Values estimated by a neural network for real and hypothetical materials:

At the ML-DFT-r2SCAN level, Al2Na2Sb3 in No. 14 shows a shear modulus of 15.1 GPa. At the ML-DFT-r2SCAN level, a dilute Hf solute in Ag in Fm-3m shows a heat of solution from its element of 0.55 eV. At the ML-DFT-r2SCAN level, Cd9Bi2Te3IrO24 in No. 1 shows a hole mass of 9.2 m_e. According to ML-r2SCAN+rVV10, Rb2RuCl6 in Fm-3m has a hole mass of 5.3 m_e. At the ML-r2SCAN+rVV10 level, the (110) surface of GaGeSb in Imm2 shows a surface energy of 0.78 J/m². According to ML-DFT-r2SCAN, amorphous Si81Ti19 oxide (remark: a learned potential made the glass) has a formation energy of -2.94 eV/atom. According to ML-DFT-r2SCAN, Co89Sc7B4 glass (remark: a learned potential made the glass; the modulus is about 15% above a fully relaxed glass's) has a Young's modulus of 143 GPa. At the ML-r2SCAN+rVV10 level, a neutral S-site vacancy (V_S) in Ti9Si12Se2S in No. 59 (under sulfur-rich conditions) shows a formation energy of 3.32 eV. At the ML-RPBE level, Zn3Be7Ca(001) surface in No. 129 shows an adsorption energy of H by RPBE of -0.28 eV. At the ML-r2SCAN+U level, SnCr2CoO8 in No. 65 shows a plasma frequency of 1.21 eV. At the ML-r2SCAN+rVV10 with HSE06 band edges level, R-3 La4Ti3O12(10-14) on P2/c InTaO4(010) shows a valence offset (film less substrate) of 0.51 eV. According to ML-DFT-r2SCAN, AlRu2Y2 in No. 15 has a bulk modulus of 109 GPa. At the ML-DFT-HSE06 level, Rb2Li2Hf5Se12 in P-1 shows an estimated band gap of 1.86 eV. According to ML-DFT-r2SCAN, Co40Ni31Mg23P6 glass (remark: a learned potential made the glass) has a density of 6.52 g/cm³. According to ML-r2SCAN+rVV10 with HSE06 band edges, the Os (10-11)/InSb (100) interface (remark: this method failed a lab check) has an electron barrier of -0.02 eV. At the ML-DFT-r2SCAN level, the (20-1) surface of ZrAu4Pt2 in P21/c shows a work function of 4.97 eV.